Surrogate-model predictions

{"compound": "4H-SiC", "system": "nearest-neighbor pair of interstitial Fe and substitutional P on the Si sublattice", "method": "estimated HSE06", "remark": "shallow levels aren't counted", "transition level above valence band (+1/0) [eV]": 3.08}
{"compound": "C-type Sc2O3", "system": "first-neighbour pair formed by Cu occupying one Sc site and one Cl atom in place of a host O atom", "method": "ML-HSE06", "complex binding energy with E_F at mid-gap [eV]": 1.8}
{"compound": "wurtzite GaN", "system": "Cd replacing a Ga atom paired with Te replacing a N atom", "method": "ML-HSE06", "binding energy for E_F pinned at the valence band's top [eV]": 1.34}
{"compound": "β-Ga2O3", "system": "La on Ga's site next to Sr on Ga's site", "method": "ML-predicted HSE06", "binding energy associated with La_Ga(0) + Sr_Ga(+1) → La_Ga–Sr_Ga(+1) [eV]": 0.43}
{"compound": "rutile TiO2", "space_group": "P42/mnm", "system": "Mg on the Ti sublattice in the first coordination shell of the Zr-on-Ti substitution", "method": "estimated HSE06", "energy released by the reaction Mg_Ti(0) + Zr_Ti(0) → Mg_Ti–Zr_Ti(0) [eV]": 0.05}
{"compound": "2H-MoS2", "space_group": "P63/mmc", "system": "P substituting for S immediately neighbouring a single Na atom replacing Mo", "method": "ML-predicted HSE06", "binding energy (positive if they attract) (between neutral defects) [eV]": 1.22}
{"compound": "rock-salt MgO", "system": "Mg monovacancy and F on the O sublattice side by side", "method": "ML-HSE06", "defect-pair binding energy for F_O(+1) + v_Mg(0) → F_O–v_Mg(+1) [eV]": 0.62}
{"compound": "w-AlN", "system": "S on N's site next to Sn on Al's site", "method": "ML-predicted HSE06", "remark": "shallow levels aren't counted", "transition level for 0/-1 relative to the VBM [eV]": 5.41}